These notes report only estimates from a machine-learned model of what the named methods would give, not calculations or measurements. Some random noise has been added.

Evaluating the separation energy per unit area (after relaxation, impurity kept on the side that minimizes the energy) for the K(110)/TiN(110) junction incorporating S at an areal density of 10.6 nm^-2 (remark: not checked against measurements) with ML-estimated DFT-r2SCAN gives 1.8 J/m².
Modelling the Au(001)/MoO2(010) stack with H at a coverage of 0.45 ML between the layers (remark: this method has passed no lab check, and failed one on pairs that react) with ML-estimated r²SCAN+rVV10, one finds that the relaxed adhesion energy (work per area to split the interface, minimized over which surface keeps the impurity) is 0.49 J/m².
The ML-estimated DFT-r2SCAN result for the solute segregation energy (energy with the dopant at its preferred interface site less that with it in the semiconductor) of the F_i defect at the buried interface of Sr5Si3-covered SiGe(001) (remark: an idealized interface) is about -4.2 eV.
We report the ML-estimated DFT-HSE06 total binding energy (neutral cluster relative to all its separate neutral parts, positive if bound) for the vacancy-centred As2PV cluster in diamond-cubic Ge (Fd-3m) as 4.4 eV.
With exchange and correlation described by ML-estimated DFT-HSE06, the E$_{bind}$ (positive = bound) for neutral defects for an Y–Ni defect pair (Y$_{\mathrm{Ge}}$–Ni$_{\mathrm{i}}$) in zinc-blende Si$_{0.5}$Ge$_{0.5}$ (ordered mixed crystal) is 2.4 eV.
In this work, the relaxed work of separation for an overlayer of TiN(001) on OsO2(110) with 7.5 Cl atoms per square nanometre at the buried interface (remark: not checked against measurements) at the ML-estimated DFT-r2SCAN level is 0.72 J/m².
In this work, the segregation energy (energy change on moving the dopant from inside the semiconductor to its most stable interface site) for a substitutional Mg atom at the boundary between Si(111) and a film of ScNiSi (remark: an idealized interface) at the ML-estimated DFT-r2SCAN level is -1.2 eV.
